crystal  space group  theory  result
LaRuPN  P4/nmm  ML-r²SCAN  interband ε2 (3 eV) 9
BP  F-43m  ML-DD-r2SCANH with spin-orbit coupling  excess of the least direct gap over the band gap by DD-r2SCANH 1.65 eV
Sn6GeAl2  C2/c  ML-r²SCAN  interband ε2 (5 eV) 6.8
Y8Zr16Al6VZn  Imm2  ML-r²SCAN  resistivity times mean free path along best axis 24 ×10⁻¹⁶ Ω m²
Cr3Pt3Pd  P63/m  ML-r2SCAN+rVV10  volume 14 Å³/atom
ScTi5  F-43m  ML-r²SCAN  interband ε2 (1 eV) 43
LaNi2Si3  C2/c  ML-r2SCAN+rVV10  size of the spin polarisation at Fermi level 2 %
KVO(PO4)  P4/n  ML-r2SCAN+U  Young's modulus 75 GPa
Hf3V2W3O16  P21212  ML-r2SCAN+U  minimum lattice thermal conductivity 1.4 W/(m K)
Ba2MgSc2O6  I4/mmm  ML-r²SCAN  highest longitudinal phonon frequency at gamma 727 cm-1
In3Pa2N5S2  I4/mmm  ML-r²SCAN  electron mass (along c) 1.4 m_e
La6Cr3Ni7B8  C2  ML-r²SCAN  Poisson ratio 0.29